Al0.0625Ga0.9375As0.3125P0.6875–gallium arsenide heterointerface, pseudomorphic on GaAs(001) by ML-HSE06 with spin–orbit coupling (remark: this method failed a lab check) -> valence band lineup (Al0.0625Ga0.9375As0.3125P0.6875 measured from GaAs) -0.2 eV
In0.375Ga0.625As0.8125Sb0.1875/Al0.4375Ga0.5625As on GaAs(001) by ML-HSE06 with spin–orbit coupling (remark: this method failed a lab check) -> valence band lineup (In0.375Ga0.625As0.8125Sb0.1875 measured from Al0.4375Ga0.5625As) 0.7 eV
Zn0.5Hg0.5S–In0.125Al0.625Ga0.25As0.125P0.875 heterointerface, pseudomorphic on InP(110) by ML-HSE06 with spin–orbit coupling (remark: this method failed a lab check) -> valence band lineup (Hg0.5Zn0.5S measured from In0.125Al0.625Ga0.25As0.125P0.875) -0.5 eV
Al0.4375In0.5625As–InP0.125As0.875 heterointerface, pseudomorphic on AlAs(001) by ML-HSE06 with spin–orbit coupling (remark: this method failed a lab check) -> valence band lineup (In0.5625Al0.4375As measured from InAs0.875P0.125) -0.3 eV
Cd0.4375Hg0.5625S–In0.9375Al0.0625As0.9375Sb0.0625 heterointerface, pseudomorphic on InP(001) by ML-HSE06 with spin–orbit coupling (remark: this method failed a lab check) -> valence band lineup (Hg0.5625Cd0.4375S measured from In0.9375Al0.0625As0.9375Sb0.0625) -1.0 eV
Ge0.28125Si0.71875–silicon heterointerface, pseudomorphic on Si0.75Ge0.25(110) by ML-HSE06 with spin–orbit coupling (remark: this method failed a lab check) -> valence band lineup (Si0.71875Ge0.28125 measured from Si) 0.2 eV
silicon–Al0.1875Ga0.8125As0.75Sb0.25 heterointerface, pseudomorphic on GaAs(001) by ML-HSE06 with spin–orbit coupling (remark: this method failed a lab check) -> valence band lineup (Si measured from Al0.1875Ga0.8125As0.75Sb0.25) -0.4 eV
Mg0.625Zn0.375S–GaSb0.5625As0.4375 heterointerface, pseudomorphic on In0.25Ga0.75As(001) by ML-HSE06 with spin–orbit coupling (remark: this method failed a lab check) -> valence band lineup (Zn0.375Mg0.625S measured from GaAs0.4375Sb0.5625) -2.4 eV
Ga0.9375In0.0625N–Mg0.0625Cd0.0625Zn0.875O heterointerface, pseudomorphic on Al0.5Ga0.5N(0001) by ML-HSE06 with spin–orbit coupling (remark: this method failed a lab check) -> valence band lineup (In0.0625Ga0.9375N measured from Mg0.0625Cd0.0625Zn0.875O) 0.0 eV
Ga0.5Al0.5Sb–In0.8125Ga0.1875As0.4375Sb0.5625 heterointerface, pseudomorphic on In0.3125Ga0.6875Sb(001) by ML-HSE06 with spin–orbit coupling (remark: this method failed a lab check) -> valence band lineup (Al0.5Ga0.5Sb measured from In0.8125Ga0.1875As0.4375Sb0.5625) 0.0 eV
GaSb0.5625As0.4375–AlSb0.625P0.375 heterointerface, pseudomorphic on InP(110) by ML-HSE06 with spin–orbit coupling (remark: this method failed a lab check) -> valence band lineup (GaAs0.4375Sb0.5625 measured from AlP0.375Sb0.625) 0.5 eV
gallium arsenide–Ga0.625Al0.375P heterointerface, pseudomorphic on AlAs0.75Sb0.25(001) by ML-HSE06 with spin–orbit coupling (remark: this method failed a lab check) -> valence band lineup (GaAs measured from Al0.375Ga0.625P) 0.4 eV